1. Ga6Ni6Sc (I212121, #24): ML-r²SCAN plasma frequency ω_p 3.22 eV
2. Ta2BS (P63/mmc): ML-r²SCAN plasma frequency ω_p 5.29 eV
3. Cr7Cu7P7Pd35Si (P2/m, #10): ML-r²SCAN plasma frequency ω_p 2.30 eV
4. HfAl3ZnC (Cmmm): ML-r²SCAN plasma frequency ω_p 4.24 eV